compound	space group	case	functional	remark	result
Nd2O3	R-3, #148	Nb-on-O substitution	ML-r2SCAN+rVV10 with HSE06 band edges	further charges may be stable; 4f levels left out	(0/1-) level relative to the valence band maximum 3.96 eV
Sb(0001)/single-layer ZrNCl	-	-	ML-r2SCAN+rVV10	-	work per unit area to rigidly separate the interface 0.20 J/m^2
amorphous Si47Hf45La8 oxide	-	-	ML-r2SCAN+rVV10	a learned potential made the glass	Young's modulus E 91 GPa
TlBiMgBr6	P-31c, #163	-	ML-r2SCAN+rVV10	-	conduction-band effective mass 0.94 m₀
Mn3Ta2O8	Cmce, #64	-	ML-r2SCAN+U	-	valence-band hole effective mass 7.2 m₀
HfTa2C	R-3m, #166	-	ML-r2SCAN	-	predicted band gap 0.00 eV
Y9ScGe3S21	R3, #146	-	ML-r2SCAN	-	predicted band gap 2.35 eV
MgMoS4	Fmm2, #42	-	ML-r2SCAN	-	G-modulus 17.0 GPa
SbFeTeO6	Pc, #7	-	ML-HSE06	-	predicted band gap 2.47 eV
Nb	-	dilute limit of Rh doping	ML-r2SCAN	-	dissolution energy from the elemental solute -1.41 eV
NbPt7	P-6m2	-	an ML model of the bands' velocities (r2SCAN, with PBEsol's spin-orbit correction)	-	unscreened plasma frequency ωp from the r²SCAN functional 3.72 eV
Rb8MgPa4Sn3Se16	P2/m, #10	-	ML-r2SCAN+rVV10	-	conduction-band effective mass 10.9 m₀
La2In2Bi2PdRh	P4/mmm	-	ML-r2SCAN+rVV10	-	G-modulus 30.9 GPa
amorphous Zr69Zn14Bi13B4 oxide	-	-	ML-r2SCAN+rVV10	a learned potential made the glass	Young's modulus E 115 GPa
RbKUS4	Cmcm, #63	-	ML-r2SCAN+rVV10	-	conduction-band effective mass 3.3 m₀
Ga0.8125Al0.1875Sb/Ga0.1875Al0.8125Sb heterojunction, pseudomorphic on GaSb(110)	-	-	ML-HSE06 + SOC	this method failed a lab check	barrier height for electrons going from Al0.1875Ga0.8125Sb to Al0.8125Ga0.1875Sb 0.29 eV
ScMn5	Amm2	(031) surface	ML-r2SCAN	-	E_surf 1.67 J/m^2
SrAg6Sb2	P4/mmm	-	ML-r2SCAN	-	compression modulus 63 GPa
NbO on GaP(110)	-	-	ML-r2SCAN	-	interface energy E_int -0.17 J/m^2
Ge0.21875Si0.78125/Ge0.59375Si0.40625 heterojunction, pseudomorphic on Ge0.9Sn0.1(001)	-	-	ML-HSE06 + SOC	this method failed a lab check	barrier height for holes going from Si0.78125Ge0.21875 to Si0.40625Ge0.59375 -0.17 eV
Li6Ba2MgO6	R-3, #148	Li-site vacancy, in the growth that favours it most	ML-r2SCAN with HSE06 band edges	further charges may be stable	formation energy (EF = Eg/2) -0.37 eV
Mg3Hg2Po4Te6	Aem2, #39	-	ML-r2SCAN+rVV10	-	compression modulus 30.6 GPa
RuNb2O6	Pbcn, #60	-	ML-HSE06	-	electronic contribution to the dielectric constant 7.40
Sr4InTaO8	P21/c, #14	In-site vacancy, in the growth that favours it most	ML-r2SCAN with HSE06 band edges	further charges may be stable	formation energy (EF = Eg/2) 0.91 eV
YZnPO	R-3m, #166	Co-on-Zn substitution	ML-DD-RSH-CAM	further charges may be stable	(0/1-) level relative to the valence band maximum 1.14 eV
largely disordered CoZr on amorphous ZrO2 with 2 O/nm² between them	-	-	ML-r2SCAN	a learned potential made the glass; this method failed a lab check	effective work function of the metal on the dielectric 3.61 eV
CdGa4P4Se	R3m, #160	P antisite on the Se site, in the growth that favours it most	ML-r2SCAN with HSE06 band edges	further charges may be stable	formation energy (EF = Eg/2) 0.06 eV
Y(0001)/TaN(001) (rock salt structure)	-	-	ML-r2SCAN+rVV10	this method failed a lab check	work of separation 2.83 J/m^2
(103)-oriented SrTi2Hf2 surface	I4/mmm, #139	-	ML-r2SCAN	-	electron work function 3.22 eV
LiAlSiO4	P-1, #2	-	ML-HSE06	-	electronic contribution to the dielectric constant 2.42
Mg9Zn3Te4O8	Cmc21	-	ML-HSE06	-	predicted band gap 2.33 eV
Pmn21 Ag3PSe4(010) on R-3m RbHoSe2(0001)	-	-	ML-r2SCAN+rVV10	this method failed a lab check	work of separation 0.29 J/m^2